- BaTi2As2O (P4/mmm), (111) surface: ML-RPBE DFT-RPBE adsorption energy E_ads of O -1.79 eV
- Mn3Al2C (P4132), (221) surface: an ML model of the study of adsorption in HSE06+D4 (starting from r2SCAN's structures) ΔE_H* (HSE06+D4) -0.83 eV
- InAl (P2_1/m), (100) surface: ML-RPBE DFT-RPBE adsorption energy E_ads of O -0.21 eV
- Y3Ni (Pnma), (010) surface: an ML model of the study of adsorption in HSE06+D4 (starting from r2SCAN's structures) COOH adsorption energy (HSE06+D4) -3.40 eV
- SnTe (R-3m), (01-15) surface: ML-RPBE DFT-RPBE adsorption energy E_ads of H 0.85 eV
- HfPt2 (I4/mmm), (111) surface: ML-r2SCAN oxygen adsorption energy calculated with the r²SCAN functional -0.86 eV
- InNbO4 (C2/m), (110) surface: an ML model of the study of adsorption in HSE06 (starting from r2SCAN's structures) HSE06 adsorption energy of O 3.26 eV
- Fe2CoSi (F-43m), (110) surface: ML-RPBE DFT-RPBE adsorption energy E_ads of H -0.67 eV
- ZrSi5Ge10C16 (I-43m), (110) surface: ML-RPBE ΔE_CH3* (RPBE) -0.13 eV
- HfW7 (Im-3m), (100) surface: ML-RPBE DFT-RPBE adsorption energy E_ads of C 0.73 eV
- FeCoSi2 (Cm), (22-1) surface: an ML model of the study of adsorption in HSE06 (starting from r2SCAN's structures) HSE06 adsorption energy of N -0.19 eV
- Ba2Li2Te3 (C2/m), (10-1) surface: an ML model of the study of adsorption in HSE06+D4 (starting from r2SCAN's structures) CO adsorption energy (HSE06+D4) -0.40 eV
- Ir7Te10 (P-1), (101) surface: an ML model of the study of adsorption in HSE06+D4 (starting from r2SCAN's structures) ΔE_H* (HSE06+D4) -0.61 eV
- Ti7TaO8 (Immm), (121) surface: ML-r2SCAN ΔE_H2O* (r2SCAN) -0.86 eV
- Rh2Mg7 (P-31m), (0001) surface: ML-r2SCAN carbon adsorption energy calculated with the r²SCAN functional 3.23 eV
- RhIrZnAl (F-43m), (311) surface: ML-RPBE DFT-RPBE adsorption energy E_ads of Cl -1.15 eV